Surrogate-model predictions

We ran ML-DFT-HSE06 on the Sr_Al–Re_Al complex in alpha-Al2O3 and found that its E_b (Fermi level at the valence band maximum, isolated defects minus complex) is -0.59 eV.

When the Te_Si–Cl_C complex in 4H-SiC (P6_3mc) is calculated with ML-DFT-HSE06, the E_b (neutral pair from neutral constituents, isolated defects minus complex) is 1.66 eV.